Surrogate-model predictions

At the surrogate r2SCAN+rVV10 level, the La(111)/Mo2C(101) (ζ-Fe2N structure) interface (remark: this method has passed no lab check, and failed one on pairs that react) shows a work of separation of 3.22 J/m².
According to surrogate r2SCAN+rVV10, I4/mcm Mo2B(001) on top of I4/mcm W2B(101) has a work of separation of 6.08 J/m².
According to surrogate r2SCAN+rVV10, the Sc(0001)/AlF3(11−20) (rhombohedral trifluoride structure) interface (remark: this method failed a lab check: a work of adhesion's change between two substrates) has a work of separation of 1.33 J/m².
At the surrogate r2SCAN+rVV10 level, P63/mmc BN(0001) on top of Pnma Sn2S3(001) shows a work of separation of 0.23 J/m².
At the surrogate r2SCAN+rVV10 level, P6222 NbSi2(10-10) on top of Fm-3m Cu(110) shows a work of separation of 3.45 J/m².
According to surrogate r2SCAN+rVV10, I4/m Ti4O5(001) on I4/m Nb4N5(100) has a work of separation of 2.36 J/m².
At the surrogate r2SCAN+rVV10 level, Pm-3m FeNi3(100) on top of R-3m Bi(01-15) shows a work of separation of 2.17 J/m².
According to surrogate r2SCAN+rVV10, Pnma Ni2Ge(100) on top of I222 Ag2BaSnSe4(001) (remark: this method failed a lab check: work of separation) has a work of separation of 1.1 J/m².
According to surrogate r2SCAN+rVV10, P4/nmm TaMoN(001) on top of P63/mmc La(0001) has a work of separation of 2.12 J/m².
According to surrogate r2SCAN+rVV10, P4/mcc NbTe4(110) on top of I41/amd TbPO4(100) (remark: this method failed a lab check: work of separation) has a work of separation of 0.3 J/m².
According to surrogate r2SCAN+rVV10, I4/mcm CuAl2(101) on top of C2/m TaSb2(20-1) has a work of separation of 1.57 J/m².
At the surrogate r2SCAN+rVV10 level, P63/mmc Hf3Al3C5(0001) on top of P-3m1 Ag2BaS2(0001) (remark: this method failed a lab check: work of separation) shows a work of separation of 1.48 J/m².
According to surrogate r2SCAN+rVV10, the Be(0001)/HfN(110) (rock salt structure) interface (remark: this method has passed no lab check, and failed one on pairs that react) has a work of separation of 2.89 J/m².
According to surrogate r2SCAN+rVV10, Pmmn Ag3Sn(100) on top of 4H SiC(10-10) (remark: this method failed a lab check: work of separation) has a work of separation of 2.24 J/m².
At the surrogate r2SCAN+rVV10 level, P6/mmm LaGa2(10-11) on top of Fm-3m Au(110) shows a work of separation of 2.62 J/m².
According to surrogate r2SCAN+rVV10, P63/mcm Hf5Ge3(10-11) on P-3m1 PtSe2(0001) has a work of separation of 2.13 J/m².
According to surrogate r2SCAN+rVV10, Pnma Ni3B(001) on top of P63/mmc ZrNi3(10-10) has a work of separation of 4.45 J/m².
At the surrogate r2SCAN+rVV10 level, the Zr(0001)/BeO(10−10) (wurtzite structure) interface (remark: this method failed a lab check: a work of adhesion's change between two substrates) shows a work of separation of 1.24 J/m².
According to surrogate r2SCAN+rVV10, In(101) on Ti2N(111) (anti-rutile structure) (remark: this method has passed no lab check, and failed one on pairs that react) has a work of separation of 1.85 J/m².
At the surrogate r2SCAN+rVV10 level, the Au(111)/N-terminated Ta2N(0001) (ε-Fe2N structure) interface (remark: this method has passed no lab check, and failed one on pairs that react) shows a work of separation of 1.33 J/m².
According to surrogate r2SCAN+rVV10, Fd-3m TiW(110) [bcc (110)] on I41/a AgTcO4(001) (remark: this method failed a lab check: work of separation) has a work of separation of 4.03 J/m².
At the surrogate r2SCAN+rVV10 level, P6222 TaGe2(0001) on top of P42/mnm SnO2(101) (remark: this method failed a lab check: work of separation) shows a work of separation of 2.35 J/m².
According to surrogate r2SCAN+rVV10, Pm-3m Cu3Au(100) on top of P63/mmc Ti3SiC2(0001) has a work of separation of 4.42 J/m².
At the surrogate r2SCAN+rVV10 level, Pm-3m AuZn(110) on top of Fm-3m YN(100) (remark: this method failed a lab check: work of separation) shows a work of separation of 1.41 J/m².
At the surrogate r2SCAN+rVV10 level, Pm-3m CuAu3(100) on top of P4/nmm SnO(001) (remark: this method failed a lab check: work of separation) shows a work of separation of 1.39 J/m².
At the surrogate r2SCAN+rVV10 level, P63/mmc Hf(0001) on Fm-3m HoTe(100) shows a work of separation of 1.99 J/m².
At the surrogate r2SCAN+rVV10 level, Pm-3m Ni3Si(100) on top of Fm-3m LuS(100) shows a work of separation of 2.88 J/m².
According to surrogate r2SCAN+rVV10, P-3m1 TiSe2(0001) on top of Pbcm TlF(100) (remark: this method failed a lab check: work of separation) has a work of separation of 0.31 J/m².
At the surrogate r2SCAN+rVV10 level, P4/nmm ZrS(001) on top of P4/mmm CoPt(100) shows a work of separation of 2.66 J/m².
At the surrogate r2SCAN+rVV10 level, I4/mmm In(001) on top of Pmmn Ag3Sn(001) shows a work of separation of 1.2 J/m².
According to surrogate r2SCAN+rVV10, Fm-3m Au(110) on top of Fm-3m Al(111) has a work of separation of 2.63 J/m².
According to surrogate r2SCAN+rVV10, P63/mmc Sr(0001) on P63/mmc Ru(0001) has a work of separation of 2.52 J/m².